Surrogate-model predictions

When Al on Hf's site next to a vacancy of Hf in HfZrO4 in Pc (an ordered alloy) is calculated with surrogate HSE06 (remark: shallow levels aren't counted), the E(3-/5-) - E_VBM is 2.2 eV. We ran ML-HSE06 on Zn on Ga's site next to interstitial Cu in zinc-blende GaP in F-43m and found that its binding energy ((Zn(Ga)-Cu(i))[0] formed from Zn(Ga)[1-] + Cu(i)[1+], isolated defects minus complex) is 0.62 eV. When I on O's site next to Se on O's site in rutile TiO2 in P42/mnm is calculated with estimated HSE06 (remark: shallow levels aren't counted), the E(7+/5+) - E_VBM is 0.43 eV. When O on Si's site next to interstitial K in zinc-blende SiGe in F-43m (an ordered alloy) is calculated with ML-HSE06, the binding energy ((O(Si)-K(i))[1-] formed from O(Si)[2-] + K(i)[1+], isolated defects minus complex) is 1.58 eV. We ran estimated HSE06 on the Ni(i)–Li(i) center in zinc-blende GaAs in F-43m and found that its binding energy ((Li(i)-Ni(i))[1+] formed from Li(i)[1+] + Ni(i)[0], isolated defects minus complex) is 0.14 eV. When the La(Hf)–I(O) center in ferroelectric orthorhombic HfO2 is calculated with ML-predicted HSE06 (remark: shallow levels aren't counted), the E(5+/4+) - E_VBM is 0.18 eV. When the Fe(i)–Lu(C) center in diamond (C) is calculated with ML-estimated HSE06, the binding energy ((Lu(C)-Fe(i))[3+] formed from Lu(C)[1+] + Fe(i)[2+], isolated defects minus complex) is 1.54 eV. When N(i) diffusion in bixbyite In2O3 (q = -3) is calculated with ML-r2SCAN, the migration barrier is 2.09 eV. When the Cr(i)–N(O) center in tetragonal ZrSiO4 in I41/amd is calculated with ML-estimated HSE06, the binding energy (Fermi level at the valence band maximum, isolated defects minus complex) is -3.18 eV. When the O(Si)–Be(Si) center in alpha-quartz SiO2 in P3221 is calculated with ML-predicted HSE06, the binding energy ((Be(Si)-O(Si))[1+] formed from Be(Si)[0] + O(Si)[1+], isolated defects minus complex) is 1.97 eV. We ran ML-predicted r2SCAN on Mo migration by the interstitial mechanism in ZrO2 in P21/c (monoclinic, charge +6) and found that its migration barrier is 2.29 eV. When the Co(i)–C(B) center in h-BN in P63/mmc is calculated with ML-estimated HSE06, the binding energy ((C(B)-Co(i))[1+] formed from C(B)[0] + Co(i)[1+], isolated defects minus complex) is 0.6 eV. We ran ML-estimated HSE06 on P migration by the interstitial mechanism in BeO in P63mc (wurtzite, charge +5) and found that its migration barrier is 3.53 eV. We ran surrogate r2SCAN on Nb migration by the interstitial mechanism in Al2O3 in R-3c (corundum, charge 0) and found that its migration barrier is 2.25 eV. When Sr on Ge's site next to a vacancy of O in rutile GeO2 in P42/mnm is calculated with surrogate HSE06, the binding energy ((Sr(Ge)-V(O))[0] formed from Sr(Ge)[2-] + V(O)[2+], isolated defects minus complex) is 2.92 eV. We ran ML-estimated HSE06 on Mo on Sr's site next to Te on O's site in tetragonal SrTiO3 in I4/mcm and found that its binding energy ((Mo(Sr)-Te(O))[4+] formed from Mo(Sr)[2+] + Te(O)[2+], isolated defects minus complex) is 0.63 eV. When the S(P)–Al(In) center in ZB InP is calculated with estimated HSE06, the binding energy (Fermi level at the valence band maximum, isolated defects minus complex) is -0.06 eV. We ran ML-HSE06 on B on Zn's site next to Ga on Zn's site in zinc-blende ZnSe in F-43m (remark: shallow levels aren't counted) and found that its E(2+/0) - E_VBM is 2 eV. We ran estimated HSE06 on the O(i)–Si(N) center in alpha-GaN and found that its binding energy (Fermi level at the valence band maximum, isolated defects minus complex) is 3.17 eV. We ran surrogate HSE06 on the Cl(i)–Ga(Ge) center in diamond-cubic Ge in Fd-3m and found that its binding energy (neutral defects, isolated defects minus complex) is 1.32 eV. When the C(i)–F(S) center in molybdenite (MoS2) in P63/mmc is calculated with ML-predicted HSE06, the binding energy ((F(S)-C(i))[0] formed from F(S)[0] + C(i)[0], isolated defects minus complex) is 1.63 eV. When interstitial K next to interstitial vanadium (V, which isn't a vacancy) in zinc-blende ZnS in F-43m is calculated with surrogate HSE06, the binding energy ((K(i)-vanadium(i))[2+] formed from K(i)[1+] + vanadium(i)[1+], isolated defects minus complex) is -0.13 eV. We ran ML-predicted HSE06 on Fe(i) diffusion in orthorhombic Si2N2O (q = +1) and found that its migration barrier is 0.47 eV. When the Ga(C)–Cl(C) center in 4H-SiC is calculated with surrogate HSE06, the binding energy (neutral defects, isolated defects minus complex) is 2.18 eV. When V(Si)-mediated Mo(Si) diffusion in fluorite-type NiSi2 is calculated with ML-estimated r2SCAN, the migration barrier is 1.96 eV. We ran estimated r2SCAN on V(Al)-mediated P(Al) diffusion in wurtzite AlN (q = -3) and found that its migration barrier is 2.67 eV. We ran ML-predicted r2SCAN on V(Si)-mediated Na(Si) diffusion in diamond-cubic Si (q = -2) and found that its migration barrier is 2.33 eV. We ran surrogate HSE06 on a vacancy of O next to interstitial Cr in beta-Ga2O3 in C2/m (remark: shallow levels aren't counted) and found that its E(2+/1+) - E_VBM is 2.77 eV. We ran ML-predicted HSE06 on the K(i)–Ga(Si) center in beta-Si3N4 and found that its binding energy (neutral defects, isolated defects minus complex) is 5.71 eV. We ran surrogate HSE06 on the Ni(i)–Mg(W) center in 2H-WSe2 and found that its binding energy (Fermi level in the middle of the gap, isolated defects minus complex) is 1.21 eV. When Fe(i) diffusion in ordered zinc-blende In0.5Ga0.5As (q = 0) is calculated with estimated r2SCAN, the migration barrier is 0.38 eV. We ran estimated HSE06 on the Lu(Hf)–F(O) center in zircon-type HfSiO4 and found that its binding energy (neutral defects, isolated defects minus complex) is 6.54 eV.